Q: What does ML-r²SCAN give for the As2IrY(101) surface (Pc)?
A: The r2SCAN E_ad(CO) is -1.9 eV.

Q: What does ML-r2SCAN with HSE06's shift give for non-crystalline 33.3La2O3–41.3WO3–25.3HfO2 (mol%) (remark: a learned potential made the glass; this method failed a lab check)?
A: The predicted optical band gap E_g from the Tauc plot is 4.5 eV.

Task: estimate the ML-HSE06 result for a neutral O vacancy in HgBe3O4 (P21) (O-rich).
Answer: formation energy E_f 2.9 eV

Task: estimate the ML-r2SCAN+rVV10 result for amorphous Ge34Sb25Si41 (remark: a learned potential made the glass).
Answer: formation energy E_f 0.2 eV per atom

Task: estimate the ML-r²SCAN result for non-crystalline Mg0.57Si0.43O1.206N0.149 (remark: a learned potential made the glass).
Answer: predicted E_g (with band tails) 3.5 eV

Task: estimate the ML-HSE06 result for W on Nb's site in BaNbSbO6 (P-31c) (remark: further charges may be stable).
Answer: charge-state transition level (+1/0) referenced to the VBM 3.3 eV

Q: What does an ML model of the study of adsorption in HSE06 (starting from r2SCAN's structures) give for the (111) surface of AsVAl (F-43m)?
A: The E_ads of COOH (HSE06) is -1.6 eV.

Task: estimate the ML-RPBE result for the CoGaMnZn(111) surface (F-43m).
Answer: DFT-RPBE adsorption energy E_ads of C 2.4 eV

Task: estimate the ML-r2SCAN with HSE06 band edges result for H in an interstitial position (H_i) in Cu2Se3Ti (C2/m) (remark: further charges may be stable).
Answer: charge-state transition level (0/-1) referenced to the VBM 0.7 eV

Task: estimate the ML-r²SCAN result for YNiPdSi2 (I4/mcm).
Answer: bulk modulus 148 GPa

Task: estimate the ML-r2SCAN+rVV10 with HSE06 band edges result for a rhombohedral Al2O3 (01-12)/NiFe2O4 (100) [spinel (110)] stack.
Answer: valence band discontinuity ΔE_v (positive if higher in the film) -1.8 eV

Task: estimate the ML-r2SCAN+rVV10 result for Zn (0001)/C (110) (diamond structure) (remark: this method failed a lab check).
Answer: W_sep 2.4 J/m²

Q: What does ML-r²SCAN give for the Rh2Te4Zr(110) surface (C2/m)?
A: The r2SCAN E_ad(OOH) is 3.4 eV.

Task: estimate the ML-r²SCAN result for non-crystalline Ge35S29La22Se14 (remark: a learned potential made the glass).
Answer: low-frequency dielectric constant 24

Q: What does ML-r2SCAN+rVV10 give for AcKS4Si (R3) (calculated at 300 K)?
A: The isotope-pure lattice thermal conductivity (LTC) is 0.7 W/m-K.

Q: What does ML-r2SCAN+rVV10 give for AsK3S4 (Pnma)?
A: The effective mass of holes is 2.9 m_0.